Surrogate-model predictions

Al(001) deposited on HfO$_{2}$(101) (tetragonal zirconia type) was studied in ML-estimated r2SCAN+rVV10 (remark: this method failed a lab check: a work of adhesion's change between two substrates), where its work of separation equals 0.8 J/m².
Pb$_{3}$O$_{4}$(100) covered by cubic C(110) was studied in ML-estimated r2SCAN+rVV10, where its work of separation equals 2.3 J/m².
SrCaGe(001) covered by WC(11-20) was studied in ML-estimated r2SCAN+rVV10 (remark: this method failed a lab check: work of separation), where its work of separation equals 2.2 J/m².
Within ML-estimated r2SCAN+rVV10, Sr(111) deposited on cubic perovskite-structured SrMoO$_{3}$(110) (remark: this method has passed no lab check, and failed one on pairs that react) is found to have a work of separation of 1.5 J/m².